A fitted model's guesses for real and hypothetical materials (not first-principles results)

RaSr2Sc2O6 (space group #139)
functional: ML-r2SCAN
conduction-band effective mass parallel to the ab plane: 0.73 m_e

C15H15N3O5Ti (space group #18)
functional: ML-r2SCAN+rVV10 shifted to the HSE06 gap
n at 589 nm: 1.85